Output of a DFT surrogate (not first-principles results):

AgIn3As2Te2 (space group P-4m2)
functional: ML-HSEsol, of the electrons alone, at long wavelengths
optical refractive index: 3.2

HfMn$_{2}$O$_{6}$ (space group Pnnm, #58)
functional: ML-HSE06, on the structure from r2SCAN+U, of the electrons alone, at long wavelengths
optical refractive index: 2.5

lithamide (space group I-4, #82)
functional: ML-hybrid DFT (HSE06)
optical refractive index: 1.58

V$_{2}$CrRbO$_{7}$ (space group P2/c, #13)
functional: ML-hybrid DFT (HSE06)
optical refractive index: 2.0

ScZrMg$_{6}$GeBO$_{13}$ (space group P6$_{3}$/mmc, #194)
functional: ML-DFT (r2SCAN)
optical refractive index: 1.8

MgSi$_{2}$O$_{10}$P$_{2}$ (space group P2$_{1}$/c, #14)
functional: ML-hybrid DFT (HSE06)
optical refractive index: 1.55

CuCs$_{5}$As$_{2}$ (space group P6$_{3}$/mmc, #194)
functional: ML-r2SCAN, of the electrons alone, at long wavelengths
optical refractive index: 2.5

Ta$_{2}$NiZn$_{2}$O$_{8}$ (space group C2/c, #15)
functional: ML-HSE06, on the structure from r2SCAN+U, of the electrons alone, at long wavelengths
optical refractive index: 2.1

CdBe$_{3}$Rb$_{16}$P$_{8}$ (space group R-3m, #166)
functional: ML-hybrid DFT (HSE06)
optical refractive index: 2.1

Zr$_{3}$MgO$_{7}$ (space group R-3, #148)
functional: ML-hybrid DFT (HSE06)
optical refractive index: 2.0

Zn$_{4}$MgNa$_{14}$As$_{8}$ (space group Cccm, #66)
functional: ML-r2SCAN and r2SCAN+rVV10
optical refractive index: 2.8

Zn$_{2}$LaAcO$_{5}$ (space group P-1, #2)
functional: ML-DFT (r2SCAN)
optical refractive index: 2.1

Ba3Co2O4Cl2 (space group I-4)
functional: ML-hybrid DFT (HSE06)
optical refractive index: 1.9

Na$_{3}$OsO$_{6}$H$_{2}$ (space group P2$_{1}$/m, #11)
functional: ML-r2SCAN and HSE06
optical refractive index: 1.7

MnSr$_{2}$F$_{6}$ (space group C222$_{1}$, #20)
functional: ML-HSE06, on the structure from r2SCAN+U, of the electrons alone, at long wavelengths
optical refractive index: 1.47

PH4SbO2 (space group P21/c)
functional: ML-hybrid DFT (HSE06)
optical refractive index: 1.8

MgNa$_{2}$SiO$_{4}$ (space group Pc, #7)
functional: ML-DFT (r2SCAN)
optical refractive index: 1.55

Pb$_{2}$Ti$_{2}$LiF$_{13}$ (space group R-3, #148)
functional: ML-hybrid DFT (HSE06)
optical refractive index: 1.63

SnPb$_{5}$Se$_{6}$ (space group C2/m, #12)
functional: ML-hybrid DFT (HSE06)
optical refractive index: 4.4

TiCa$_{4}$As$_{4}$ (space group P-43n, #218)
functional: ML-r2SCAN, of the electrons alone, at long wavelengths
optical refractive index: 3.0

CaHfS$_{3}$O$_{12}$ (space group R3c, #161)
functional: ML-hybrid DFT (HSE06)
optical refractive index: 1.52

MoTm2TeO8 (space group Cmmm)
functional: ML-hybrid DFT (HSE06)
optical refractive index: 2.2

PdK$_{2}$O$_{2}$ (space group Immm, #71)
functional: ML-hybrid DFT (HSE06)
optical refractive index: 1.9

Ga$_{2}$Mn$_{4}$Ta$_{2}$SrO$_{13}$ (space group R3, #146)
functional: ML-HSE06, on the structure from r2SCAN, of the electrons alone, at long wavelengths
optical refractive index: 2.1